Machine-learning estimates, not calculations

theta-Al2O3, C_O-V_Al complex by surrogate HSE06 → fixed-charge binding energy for C_O(+4) + v_Al(-1) → C_O–v_Al(+3) 7.78 eV
monoclinic HfO2, In on Hf's site next to interstitial Cr by ML-HSE06 (remark: shallow levels aren't counted) → transition level above valence band (-2/-3) 5.49 eV
BeO in P63mc, mobile interstitial As in charge state +3, wurtzite by surrogate HSE06 → hopping barrier for long-range diffusion 2.14 eV
GaP, vacancy-assisted Br on P sites (with V_P), q = -1, zinc-blende by surrogate r2SCAN → energy barrier for diffusion (excluding formation) 2.86 eV